Output of a DFT surrogate for materials that may not exist

With ML-r2SCAN, we obtain for the neutral Ga vacancy (V_Ga) in Mg2Pt5GaB2 (space group P4/mbm) (gallium-rich environment) a ΔE_f of 1.1 eV. Calculations on the (110) face of PdInSb (space group Aem2) with ML-r2SCAN yield an E_vac − E_F of 4.4 eV. With ML-r2SCAN, we obtain for TaW2C (space group P4/nmm) a shear modulus of 164 GPa. With ML-r2SCAN, we obtain for a dilute V impurity in Ru (ruthenium) (space group Pm-3n) a solution enthalpy referenced to the pure solute element of -0.9 eV. Calculations on Sc2CoPdAl (space group Pm-3m) with ML-r2SCAN yield a heat of formation of -0.6 eV atom⁻¹. With ML-r2SCAN, we obtain for a film of TiAl on α-Ga2O3(11-20) an interfacial energy of -4.5 J/m2. With ML-r2SCAN, we obtain for Sm3Ga5O12 (space group Ia-3d) a directionally averaged lattice thermal conductivity κ_l at 300 K for a monoisotopic composition (Peierls–Boltzmann equation, r2SCAN) of 8 W/(m K). With ML-r2SCAN, we obtain for Al0.6Hf0.32Si0.08O1.7 glass (remark: a learned potential made the glass) an ε_s of 11. Calculations on Ca6Pd13In4 (space group Amm2) with ML-r2SCAN yield a bulk modulus B of 88 GPa. With ML-r2SCAN, we obtain for Nb5RePd4WAu (space group P4/mmm) a plasma frequency ω_p of 4.8 eV. Calculations on amorphous Hf81Si13Zr6 oxynitride with 25% N with ML-r2SCAN+rVV10 (remark: a learned potential made the glass) yield a ΔE_f of -3.1 eV atom⁻¹. With ML-r2SCAN+rVV10, we obtain for Ag2InAlTe4 (space group I-42m) a shear modulus of 15 GPa. Calculations on the (11-1) face of K4P2S7 (space group C2/c) (from the bulk band edges) with ML-r2SCAN yield a VBM depth below vacuum of 4.9 eV. With ML-r2SCAN, we obtain for a film of NbCr2 on β-Ga2O3(-201) an interfacial energy of -1.1 J/m2. Calculations on ZnLa2TiN4 (space group Pmn21) with ML-r2SCAN yield an estimated energy gap of 1.8 eV. With ML-r2SCAN+rVV10, we obtain for I4/mcm Ba3SiO5(110) on P2/c InTaO4(010) (remark: this method failed a lab check) an ideal work of separation (W_sep) of 1.5 J/m2. Calculations on Se substituting for I (Se_I) in K2Pt(IO3)6 (space group R-3) with ML-r2SCAN with HSE06 band edges (remark: further charges may be stable) yield a trap level E_t − E_v (+/0) of 1.0 eV. Calculations on CaTiO3/SrGeO3 grown on NaNbO3(001) with an ML model of a dielectric-dependent hybrid + SOC (remark: this method failed a lab check) yield a valence band offset ΔE_v (positive if lower in the second layer) of 0.0 eV. With ML-r2SCAN, we obtain for NbNi3 on c-BN(001) an interfacial energy of 3.9 J/m2. Calculations on AlAs1−xPx (x = 0.3125)/In0.5625Al0.4375As0.1875P0.8125 grown on In0.375Al0.625As(001) with ML-HSE06 + SOC (remark: this method failed a lab check) yield a valence band offset ΔE_v (positive if lower in the second layer) of 0.0 eV. With ML-HSE06, we obtain for vanadium substituting for Ga in Sc3GaO6 (space group Ia-3) (remark: further charges may be stable) a trap level E_t − E_v (0/−) of 3.9 eV. With ML-r2SCAN, we obtain for CsIrRuF6 (space group P312) a heat of formation of -1.9 eV atom⁻¹. With ML-r2SCAN+rVV10, we obtain for 2L-TiCl3 (SG 151) (remark: this method failed a lab check) a work of adhesion (W_ad) of 0.19 J/m2. With ML-r2SCAN+rVV10, we obtain for amorphous Sn70In15Zn15 oxide (remark: a learned potential made the glass) a material density of 6.5 g/cc. With ML-r2SCAN, we obtain for the neutral Se vacancy (V_Se) in BaCuTe2Se7 (space group Ama2) (selenium-rich environment) a ΔE_f of 0.3 eV. Calculations on W0.71Si0.13Ga0.11Hf0.05O2.66 glass with ML-r2SCAN+rVV10 (remark: a learned potential made the glass) yield an elastic modulus (E) of 40 GPa. Calculations on Th5Ga2C3 (space group R-3m) with ML-r2SCAN yield a plasma frequency ω_p of 3.1 eV. Calculations on Ta0.68Zr0.2Ti0.12O2.34 glass with ML-r2SCAN+rVV10 (remark: a learned potential made the glass) yield an elastic modulus (E) of 101 GPa. With ML-r2SCAN+rVV10 with HSE06 band edges, we obtain for orthorhombic SrZrO3(101) on a SnTe(111) substrate a valence band offset ΔE_v (positive if lower in the substrate) of -3.6 eV. Calculations on AgCdInSe3 (space group Cm) with ML-r2SCAN yield a high-frequency dielectric constant ε_∞ (r2SCAN) of 8. With ML-r2SCAN, we obtain for the (11-1) face of Ca2Ir2In3Al (space group Cm) an E_vac − E_F of 3.3 eV. With ML-r2SCAN, we obtain for B16Se15S (space group Cm) an ε_∞ of 6.6.